crystal, symmetry, method, remark, result
Nb3Ni/amorphous HfSiO4 interface, -, ML-DFT-r2SCAN, a learned potential made the glass, unrelaxed work of separation 1.9 J/m²
orthorhombic La2DyRhO6, "Pmma, no. 51", ML-DFT-r2SCAN, -, hole mass 3.1 m_e